Ca6 Ge1 Pb4 Te11 in Fddd, (111) facet; ML-r2SCAN+rVV10; E_surf 0.5 J/m2
Al2 Dy1 Ge2 Pt8 Sc2 in P-42m; ML-DFT (r2SCAN) (remark: 4f levels left out); predicted band gap Eg 0.0 eV
Au1 Np1 S3 Tl1 in Cmcm, T = 300 K; ML-DFT (r2SCAN); monoisotopic lattice thermal conductivity 1.1 W/m·K
Be11 Cd3 Te14 in P-4m2; ML-hybrid DFT (HSE06); predicted band gap Eg 2.2 eV
Ni8 Sc1 in I4/mmm, (100) facet; ML-r2SCAN+rVV10; E_vac − EF 4.4 eV
Cu5 In7 La1 in Imm2, (051) facet; ML-DFT (r2SCAN); E_vac − EF 4.0 eV
β-AlGaO3/β-Al0.75Sc1.25O3 on β-Ga2O3(001); an ML model of a dielectric-dependent hybrid+SOC (remark: this method failed a lab check); conduction band offset Ec(second layer) − Ec(first layer) 0.6 eV
ZrSeS bilayer; ML-r2SCAN+rVV10 (remark: this method failed a lab check); ideal work of separation 0.28 J/m2
Ba12 Be3 O9 P6 S1 in R-3; ML-r2SCAN+rVV10; bulk modulus 56 GPa
Al3 Sr1 Zr1 in P4/mmm, (001) facet; ML-DFT (r2SCAN); E_surf 0.5 J/m2
Cu3 Li1 Ni3 Pt3 in Pmn21, (010) facet; ML-DFT (r2SCAN); ΔE_ads(H2O) at the r²SCAN level -0.7 eV
CrGeTe3 bilayer; ML-r2SCAN+rVV10 (remark: this method failed a lab check); ideal work of separation 0.29 J/m2
Ag1 Ge1 Rh2 in P4/mmm; ML-DFT (r2SCAN); Drude plasma frequency 5.3 eV
RbLi2Ga2(BO3)3 in P2/c; ML-DFT (r2SCAN) (remark: without LO-TO splitting); highest Γ-point phonon frequency 1433 cm-1
amorphous silicon germanium calcium oxide (Ge/(Si+Ge+Ca) = 0.21, Ca/(Si+Ge+Ca) = 0.1); ML-DFT (r2SCAN) (remark: a learned potential made the glass); ε(0) 5.1
Ba2 Eu1 O4 in I4/mmm, (101) facet; ML-DFT (r2SCAN); E_surf 0.7 J/m2